Machine-learning estimates, not calculations

Q: What does estimated HSE06 give for one Se atom in place of a host O atom immediately neighbouring the La_Hf substitutional defect in ferroelectric orthorhombic HfO2 (remark: shallow levels aren't counted)?
A: The transition level below conduction band (+5/+3) is 5.14 eV.

Task: estimate the estimated HSE06 result for Al on Ge's site next to interstitial F in quartz-type GeO2 (remark: shallow levels aren't counted).
Answer: transition level below conduction band (-1/-2) 2.33 eV